As3S4Sc8Se in R-3m, no. 166 by ML-DFT (r2SCAN) → reflectance at the dip 16.4 %
Li2P2Pu in P-3m1, no. 164 by ML-DFT (r2SCAN) → reflectance at the dip 25.0 %
Ba2Ge3Ir4Sc in P-4m2, no. 115 by ML-DFT (r2SCAN) → reflectance at the dip 40.7 %
CaY3Zr2 in P4/mmm, no. 123 by ML-DFT (r2SCAN) → reflectance at the dip 46.9 %
C2GaNb4Zn in C2/m, no. 12 by ML-DFT (r2SCAN) → reflectance at the dip 46.3 %
Cs2InPt2 in P4/mbm, no. 127 by ML-DFT (r2SCAN) → reflectance at the dip 33.2 %
Ta5Ga2P in I4/mcm by ML-DFT (r2SCAN) → reflectance at the dip 46.7 %
Co6Ge3Sc2 in Cmc21, no. 36 by ML-DFT (r2SCAN) → reflectance at the dip 48.8 %
Au3YZn2 in Cmcm, no. 63 by ML-DFT (r2SCAN) → reflectance at the dip 55.4 %
IrLaZn in Imma, no. 74 by ML-DFT (r2SCAN) → reflectance at the dip 46.5 %
TaMo7Ge4Si12 in P4/mmm by ML-DFT (r2SCAN) → reflectance at the dip 45.2 %
Ca4CoCu2 in R-3m, no. 166 by ML-DFT (r2SCAN) → reflectance at the dip 53.4 %
AlCu4Si3Sr2 in P-4m2, no. 115 by ML-DFT (r2SCAN) → reflectance at the dip 35.5 %
GeTaZr2 in P4/mmm, no. 123 by ML-DFT (r2SCAN) → reflectance at the dip 48.2 %
Sc2YInC in P4/mmm by ML-DFT (r2SCAN) → reflectance at the dip 43.4 %
OZn4Ge3 in P4/mmm by ML-DFT (r2SCAN) → reflectance at the dip 57.9 %
Au3Sc6Sr2 in P-62m, no. 189 by ML-DFT (r2SCAN) → reflectance at the dip 41.3 %
Ba6MgV9Zn2 in P42/mcm, no. 132 by ML-DFT (r2SCAN) → reflectance at the dip 45.8 %
Zr3Fe3Te4 in C2 by ML-r²SCAN+rVV10 → reflectance at the dip 39.6 %
Al2As4MnZr2 in P-42m, no. 111 by ML-r²SCAN+rVV10 → reflectance at the dip 42.0 %
Hf6N5Sc10Si10Zr4 in I4/mmm, no. 139 by ML-DFT (r2SCAN) → reflectance at the dip 42.4 %
Sc6PtSn2 in P-62m by ML-DFT (r2SCAN) → reflectance at the dip 38.1 %
Mg3W in Cmcm, no. 63 by ML-DFT (r2SCAN) → reflectance at the dip 57.8 %
GaSb2Te in P4/mmm, no. 123 by ML-r²SCAN+rVV10 → reflectance at the dip 72.3 %